Surrogate-model predictions

surrogate r2SCAN+rVV10 run on tetragonal TiGa3(112) on top of cubic Ho2O3(100) (remark: this method failed a lab check: work of separation) finished: separation work = 1.2 J m⁻²
surrogate r2SCAN+rVV10 run on CsCl-type TbZn(100) on top of cubic Ir(111) finished: separation work = 4.6 J m⁻²
surrogate r2SCAN+rVV10 run on tetragonal TiAlN2(001) [rock salt (100)] on top of orthorhombic RuB2(110) finished: separation work = 2.8 J m⁻²
surrogate r2SCAN+rVV10 run on P2/c Lu2WO6(101) on Pnma BaCeO3(001) finished: separation work = 2.1 J m⁻²
surrogate r2SCAN+rVV10 run on bcc Cr(110) on top of β-W(111) finished: separation work = 4.7 J m⁻²
surrogate r2SCAN+rVV10 run on Fm-3m PtIn2(110) on P4/mmm FePt(101) finished: separation work = 2.7 J m⁻²
surrogate r2SCAN+rVV10 run on cubic SrTl(110) on top of fcc Au(110) finished: separation work = 2.5 J m⁻²
surrogate r2SCAN+rVV10 run on Sb2O3(100) covered by Fe(110) (remark: this method failed a lab check: a work of adhesion's change between two substrates) finished: ideal work of separation (W_sep) = 1 J m⁻²
surrogate r2SCAN+rVV10 run on D03 Fe3Si(100) on top of fcc Pt(100) finished: separation work = 6.5 J m⁻²
surrogate r2SCAN+rVV10 run on Fm-3m PmPo(100) on P4/nmm PaAs2(001) finished: separation work = 1.1 J m⁻²
surrogate r2SCAN+rVV10 run on bcc Ta(111) on top of B2 PrMg(110) finished: separation work = 2.8 J m⁻²
surrogate r2SCAN+rVV10 run on CsCl-type SmRh(111) on top of cubic SiC2N4(111) (remark: this method failed a lab check: work of separation) finished: separation work = 1.9 J m⁻²
surrogate r2SCAN+rVV10 run on rhombohedral NaScO2(10-14) on top of rhombohedral BaGeF6(10-10) finished: separation work = 0.4 J m⁻²
surrogate r2SCAN+rVV10 run on chalcopyrite CaGeN2(110) on top of cubic C(110) finished: separation work = 2.4 J m⁻²
surrogate r2SCAN+rVV10 run on I41/amd Sn(101) on Fm-3m NaH(100) (remark: this method failed a lab check: work of separation) finished: separation work = 0.4 J m⁻²
surrogate r2SCAN+rVV10 run on HfSi2(101) covered by CuPd(110) (remark: this method has passed no lab check, and failed one on pairs that react) finished: ideal work of separation (W_sep) = 3.4 J m⁻²
surrogate r2SCAN+rVV10 run on tetragonal TiGa3(112) on top of orthorhombic ZrSi(010) finished: separation work = 2.9 J m⁻²
surrogate r2SCAN+rVV10 run on P6/mmm SrPd5(11-21) on P-31c Ti6O(10-10) finished: separation work = 4.3 J m⁻²
surrogate r2SCAN+rVV10 run on fcc Co(100) on top of cubic BAs(100) (remark: this method failed a lab check: work of separation) finished: separation work = 3.7 J m⁻²
surrogate r2SCAN+rVV10 run on ThO2(110) covered by W(110) (remark: this method failed a lab check: a work of adhesion's change between two substrates) finished: ideal work of separation (W_sep) = 1.5 J m⁻²
surrogate r2SCAN+rVV10 run on cubic YbHg(111) on top of tetragonal CoGa3(111) finished: separation work = 2.2 J m⁻²
surrogate r2SCAN+rVV10 run on cubic ErAuSn(110) on top of rock-salt LiI(110) finished: separation work = 0.7 J m⁻²
surrogate r2SCAN+rVV10 run on I4/mcm Ta5Si3(101) on I4/mcm TiSb2(110) finished: separation work = 3 J m⁻²
surrogate r2SCAN+rVV10 run on I4/mmm Gd2BiO2(001) on I4/mmm In(101) finished: separation work = 1.6 J m⁻²
surrogate r2SCAN+rVV10 run on Fd-3m HfW2(111) on Fm-3m ScSe(100) finished: separation work = 2.3 J m⁻²
surrogate r2SCAN+rVV10 run on hexagonal NbAu2(11-20) on top of perovskite NdRhO3(100) (remark: this method failed a lab check: work of separation) finished: separation work = 3.1 J m⁻²
surrogate r2SCAN+rVV10 run on Fm-3m GeTe(110) on P21/c As2S3(010) finished: separation work = 0.3 J m⁻²
surrogate r2SCAN+rVV10 run on Pnma Ir2Si(100) on Pm-3m CuAu3(100) finished: separation work = 3.6 J m⁻²
surrogate r2SCAN+rVV10 run on L12 Ni3Si(111) on top of cubic YPd3(111) finished: separation work = 3.4 J m⁻²
surrogate r2SCAN+rVV10 run on hexagonal NiSb(10-10) on top of orthorhombic InPO4(001) (remark: this method failed a lab check: work of separation) finished: separation work = 1 J m⁻²
surrogate r2SCAN+rVV10 run on hexagonal YB2(11-20) on top of fcc Cu(110) finished: separation work = 3.2 J m⁻²
surrogate r2SCAN+rVV10 run on cubic CoAl2O4(100) on top of cubic IrP3(100) finished: separation work = 1.8 J m⁻²